Surrogate-model predictions.

## Eu2O2S (P-3m1), (0001) facet
ML-r²SCAN+rVV10 results
surface formation energy: 1.04 J m-2

## FeNi2AuSe (P4/mmm)
ML-hybrid DFT (HSE06) results
predicted VBM–CBM gap: 0.00 eV

## Sr2Ge3O8 (P4332)
ML-DFT (r2SCAN) results
enthalpy of formation: -2.31 eV per atom

## Cd3ZrO5 (P4/nmm), (101) facet, from the bulk band edges
ML-DFT (r2SCAN) results
ionization energy: 5.92 eV

## SrCo2GaN (Cmcm), (112) facet
ML-DFT (r2SCAN) results
surface formation energy: 1.09 J m-2

## MgHg2BeTe4 (I-4)
ML-hybrid DFT (HSE06) results
enthalpy of formation: -0.49 eV per atom

## Cu3Cd2Al (P4_132), neutral missing Cd atom, cadmium chemical potential at its upper limit
ML-DFT (r2SCAN) results
E_form: 0.89 eV

## AuAlSe2 (P4_2/m), missing Se atom
an ML model of the study of a defect (r²SCAN+rVV10, against HSE06's band edges) results
remark: further charges may be stable
defect formation energy (DFE) with E_F at the center of the band gap, under defect-favoring growth conditions: 2.48 eV

## K3SbS4 (potassium tetrathioantimonate) (Cmc2_1)
ML-hybrid DFT (HSE06) results
predicted VBM–CBM gap: 3.26 eV

## Tl6CdCl8 (Fm-3m)
ML-hybrid DFT (HSE06) results
predicted VBM–CBM gap: 3.27 eV

## La4Mn3RuAl4 (P-4m2)
ML-r²SCAN+rVV10 results
bulk modulus B_0: 55 GPa

## bilayer La2GeBr2 (group 166)
ML-r²SCAN+rVV10 results
remark: this method failed a lab check
work of adhesion: 0.204 J m-2

## Ta0.8Sc0.2O2.3/InSb
ML-r²SCAN with hybrid band edges results
remark: a learned potential made the glass; this method failed a lab check
band offset CBM(Ta0.8Sc0.2O2.3) − CBM(InSb): 2.54 eV

## monolayer antimonene on Sn(100)
ML-r²SCAN+rVV10 results
ideal work of separation (unrelaxed): 0.44 J m-2

## AlY17Bi6O36 (P1), (10-1) facet
ML-DFT (r2SCAN) results
surface formation energy: 0.96 J m-2

## Ti2AlC/AlN(000-1) Schottky junction
ML-DFT (r2SCAN) results
interfacial energy σ: 0.05 J m-2

## bilayer Ta2Se3
ML-r²SCAN+rVV10 results
remark: this method failed a lab check
work of adhesion: 0.356 J m-2

## Ti4GeGa3 (P4/mmm)
ML-DFT (r2SCAN) results
predicted VBM–CBM gap: 0.00 eV

## R-3m LiPb(11-20) on P-3m1 BaMg2P2(0001)
ML-r²SCAN+rVV10 with HSE06 band edges results
remark: this method failed a lab check
n-type SBH: 0.48 eV

## Tl2Mg(H2P2O7)2·2H2O (P-1)
ML-hybrid DFT (HSE06) results
electronic part of the relative permittivity (ε_el): 2.58

## CaSeO4 (calcium selenate) (Cmcm)
ML-DFT (r2SCAN) results
r2SCAN high-frequency relative permittivity: 2.75

## CoNbGe (P4/nmm), (101) facet
ML-DFT (r2SCAN) results
surface formation energy: 2.32 J m-2

## InBiTePd3 (R3m)
ML-DFT (r2SCAN) results
electrical resistivity at 300 K: 28.8 uOhm cm

## PdPt2Au (P4/mmm)
ML-DFT (r2SCAN) results
bulk modulus B_0: 215 GPa